Rough figures, taken from calculations and perturbed at random.

For a nearest-neighbor Mg_Si–N_C pair in 4H-silicon carbide, the approximate HSE06 (0/+1) defect level above the top of the valence band is 0.10 eV.
Question: For a nearest-neighbor W_Hf–Zr_Hf pair in monoclinic hafnium oxide (P21/c, monoclinic), what is the Eb (positive means attraction) for Fermi level at the host's own trapped hole's level in approximate HSE06? Answer: about 0.07 eV.
The approximate HSE06 [0 1 0] migration barrier for vacancy-assisted diffusion of substitutional C on O sites in zircon-type hafnium silicate (doubly negative) (remark: At the highest saddle the closed shell isn't the lowest electronic state) is about 3.61 eV.
Approximate r2SCAN predicts the GB segregation free energy for the Ir host with Sc solute at T = 750 K to be about -0.51 eV.
System: P-3m1 ZrTe2(0001) on Fm-3m SnF3(111) (remark: this method failed a lab check: a barrier's change between two metals on one substrate); functional: approximate r²SCAN+rVV10 with HSE06 band edges; p-type Schottky barrier height: 1.83 eV.
Approximate r²SCAN+rVV10 with HSE06 band edges | titanium dioxide (101) [I41/amd]/orthorhombic magnesium dititanate (001) | valence band step from MgTi2O5 to TiO2 | 0.1 eV
The entry for tetragonal silver indium selenide (110)/monoclinic titanium trisulfide (001) records the approximate r²SCAN+rVV10 with HSE06 band edges conduction band step from TiS3 to AgInSe2 as about -0.47 eV.
The approximate HSE06 Eb (positive means attraction) for neutral defects for a nearest-neighbor Mg_Ga–O_N pair in wurtzite gallium nitride is about 4.86 eV.
For the work of separation of Pmmn Cu3Al(100) on R-3 NiTiO3(0001) (remark: this method failed a lab check: work of separation), approximate r²SCAN+rVV10 yields 1.0 J/m^2.
Property: valence band step from In0.1875Ga0.8125As to In0.5Ga0.5P; system: the InxGa1−xP (x = 0.5)/InxGa1−xAs (x = 0.1875) heterojunction, (110) orientation, at the in-plane lattice constant of AlAs; approximate HSE06 with spin–orbit coupling value: about -0.62 eV.
System: a-Ti0.33(Si,Ge)0.67/Si0.5Ge0.5 contact sample 2 with S incorporated on Ge site 4 (layer 1, neighbouring atoms: 2 Ti, 2 Ge, 1 Si); functional: approximate r²SCAN (VASP, relaxed); dopant segregation energy referenced to the bulk: about -1.62 eV.
At the approximate HSE06 level, the Eb (positive means attraction) for Fermi level in the middle of the gap for a nearest-neighbor Hf_Si–Sn_Si pair in α-quartz silica (P3221, trigonal) is about -0.55 eV.
Property: metastable (+3/+4) defect level above the top of the valence band; system: S on O's site next to interstitial H in β-Ga2O3 (C2/m); approximate HSE06 value: 1.14 eV.
